Calculated results with some random noise added

With approximate HSE06, we obtain for La on Hf's site next to W on Hf's site in monoclinic HfO2 [P21/c] a pairing energy ((La_Hf–W_Hf)²⁻ formed from La_Hf⁻ + W_Hf⁻, positive if bound) of -0.1 eV.